A fitted model's guesses for known or invented materials (not first-principles results):

We ran ML-r²SCAN+U on magnesium cerium sulfide (MgCeS3) [Cmcm] (300 K) and found that its median MFP of heat-carrying phonons is 14.9 nm.

We ran ML-r2SCAN meta-GGA on palladium telluride (Pd8Te) [I4/mmm] and found that its real relative permittivity (n² − k²) at 633 nm is -15.0.

When the Au-Fe-Al compound AuFeAl4 [Cmmm] is calculated with ML-r2SCAN meta-GGA, the interband part of Im ε(ω) at a photon energy of 1.5 eV is 20.7.

When Y2Zr2Ge2N [I4/mmm] is calculated with ML-r2SCAN meta-GGA, the Poisson ratio is 0.263.